# Output of a DFT surrogate for real and hypothetical materials

Fe-Ta-Al compound Fe<sub>2</sub>TaAl (#123) | ML-r2SCAN meta-GGA | shear modulus: 146 GPa
(10-10) Ag8 Se6 Si1 surface (#173), from the bulk band edges | ML-r2SCAN meta-GGA | ionization energy: 5.53 eV
Br2 Cl1 Eu2 (#156) | ML-r2SCAN+D4 | shear modulus: 9.1 GPa
P63/mmc Zn(0001) on R-3m RbTmO2(0001) | ML-r2SCAN+rVV10 with HSE06 band edges (remark: this method failed a lab check; 4f levels left out) | electron barrier: 4.46 eV
In<sub>0.25</sub>Ga<sub>0.75</sub>As<sub>0.3125</sub>Sb<sub>0.6875</sub>/AlSb heterojunction, pseudomorphic on GaSb(001) | ML-HSE06 + spin-orbit coupling (remark: this method failed a lab check) | electron barrier from the first layer into the second: 0.85 eV
iron cobalt gallium germanide Fe<sub>4</sub>Co<sub>8</sub>Ga<sub>3</sub>Ge (#166), (10-14) surface plane | ML-r2SCAN meta-GGA | work function: 4.45 eV
La5In3 (P63/mcm), (0001) surface | ML-RPBE | adsorption energy of N by RPBE: -2.18 eV
C<sub>12</sub>H<sub>8</sub>F<sub>2</sub>N<sub>2</sub> (#14) | ML-r2SCAN+rVV10 (remark: without LO-TO splitting) | highest zone-center phonon frequency: 3233 cm-1
scandium titanium palladium antimonide Sc<sub>3</sub>TiPd<sub>4</sub>Sb<sub>4</sub> (#215) | ML-r2SCAN meta-GGA | shear modulus: 45.3 GPa
Fr3RbIn4Ni4Br24 (Cm) | ML-r2SCAN+U+rVV10 | hole mass: 4.9 m_e
yttrium titanium antimonide Y<sub>4</sub>TiSb<sub>5</sub> (#59), (0 0 1) surface plane | ML-r2SCAN+rVV10 | work function: 4.28 eV
TiB/SiGe(110) metal-semiconductor junction | ML-r2SCAN meta-GGA | interface energy: 1.15 J/m²